Estimates for ideal, clean interfaces

zinc telluride (110) [F$\bar{4}$3m]/zirconium triselenide (001) [P2$_1$/m] interface by surrogate r²SCAN+rVV10 → work of separation 0.2 J/m²
gadolinium stannate (110) [Fd$\bar{3}$m]/calcium pyroniobate (110) [Fd$\bar{3}$m] interface by surrogate r²SCAN+rVV10 → work of separation 2.58 J/m²